Surrogate-model predictions

- In0.5Ga0.5As, with In and Ga in alternate (001) planes (the real alloy is mostly random), Fe in place of one Ga atom next to Mo at an In site: ML-predicted HSE06 (remark: shallow levels aren't counted) +1/0 level relative to the VBM 0.11 eV
- ferroelectric orthorhombic HfO2, nearest-neighbor pair of a Be_i interstitial and oxygen at a hafnium site: estimated HSE06 (remark: shallow levels aren't counted) transition level above valence band (0/-2) 3.78 eV
- Hf0.5Zr0.5O2 in hafnia's polar orthorhombic form, with Hf and Zr in alternate (001) planes, Be replacing a Zr atom next to a W atom occupying a Hf site: ML-predicted HSE06 fixed-charge binding energy for Be_Zr(0) + W_Hf(+2) → Be_Zr–W_Hf(+2) 0.64 eV
- zinc-blende GaP, nearest-neighbor pair of a nitrogen atom occupying a phosphorus site and a Hf_Ga substitution: ML-HSE06 (remark: shallow levels aren't counted) 0/-1 level relative to the VBM 2.06 eV
- AlAs, Zr substituting Al and migrating via a Al vacancy carrying total charge -2, zinc-blende: ML-estimated r2SCAN long-range migration barrier 1.96 eV
- sinoite (Si2N2O), single Sn atom replacing Si adjacent to Ca on the Si sublattice: surrogate HSE06 binding energy with the Fermi level at mid-gap 0.1 eV
- GaN (space group P63mc), interstitially diffusing Y in charge state +3, wurtzite: ML-HSE06 activation energy for migration 1.63 eV
- Cu2O (space group Pn-3m), Hf migration by the interstitial mechanism, cuprite, charge +3: ML-predicted r2SCAN migration energy 0.86 eV
- low quartz (SiO2), As on Si's site next to interstitial Li: ML-predicted HSE06 (remark: shallow levels aren't counted) +1/0 charge-state transition energy above the VBM 2.85 eV
- alpha-Ge, substitutional Zn on the Ge site adjacent to Li at an interstitial site: ML-predicted HSE06 stabilization energy of the pair in Zn_Ge(-2) + Li_i(+1) → Zn_Ge–Li_i(-1) 0.71 eV
- alpha-Al2O3 (space group R-3c), Be occupying one Al site directly beside C substituting for O: ML-estimated HSE06 complex binding energy, Be_Al(-1) + C_O(+3) → Be_Al–C_O(+2) 2.81 eV
- wurtzite ZnO, Ga_Zn substitution next to an extra, interstitial Li atom: surrogate HSE06 energy lowering upon pairing, Ga_Zn(+1) + Li_i(+1) → Ga_Zn–Li_i(+2) -0.56 eV
- wurtzite AlN, 1NN complex of one In atom in place of a host Al atom with Mg at a site normally held by Al: ML-HSE06 (remark: shallow levels aren't counted) energy of the 0/-1 transition above the valence band top 0.73 eV
- crystalline InGaZnO4, with Ga and Zn ordered in rows, one S atom in place of a host O atom and the Y-on-Ga substitution side by side: surrogate HSE06 complex binding energy with E_F at mid-gap -0.05 eV
- bixbyite Y2O3, Ga on Y's site next to Sn on Y's site: estimated HSE06 binding energy (attraction positive) for Ga_Y(0) + Sn_Y(+1) → Ga_Y–Sn_Y(+1) 0.35 eV
- monoclinic ZrO2, one Cl atom in place of a host O atom next to an extra K atom between lattice sites: ML-estimated HSE06 (remark: shallow levels aren't counted) ε(+1/0) above the valence band maximum 4.76 eV
- c-In2O3, vacancy of O next to interstitial Na: ML-estimated HSE06 binding energy (Fermi level at the host's own trapped hole's level) -0.65 eV
- hexagonal La2O3 (space group P-3m1), nearest-neighbor pair of a Co interstitial and the La vacancy: estimated HSE06 energy released by the reaction v_La(-3) + Co_i(+3) → v_La–Co_i(0) 3.19 eV
- β-Si3N4, B substituting for Si paired with interstitial Be: ML-predicted HSE06 defect-pair binding energy for B_Si(-1) + Be_i(0) → B_Si–Be_i(-1) 0.65 eV
- NiSi2, S_Si–V_Si pair, fluorite-type: estimated r2SCAN migration enthalpy 1.47 eV
- romarchite (SnO), interstitial Li atom paired with O at an interstitial site at nearest-neighbour distance: ML-predicted HSE06 energy released by the reaction Li_i(+1) + O_i(-2) → Li_i–O_i(-1) 0.87 eV
- zinc-blende ZnS, nearest-neighbor pair of substitutional nitrogen on the sulfur sublattice and copper substituting for zinc: ML-HSE06 (remark: shallow levels aren't counted) transition level below conduction band (0/-1) 2.62 eV
- CdTe, Mo(Cd) diffusing via V(Cd) [0], zinc-blende: estimated HSE06 migration barrier 1.63 eV
- hafnon, HfSiO4, first-neighbour pair formed by a single Fe interstitial and the Mg_Hf substitutional defect: ML-predicted HSE06 (remark: shallow levels aren't counted) transition level above valence band (+2/+1) 0.57 eV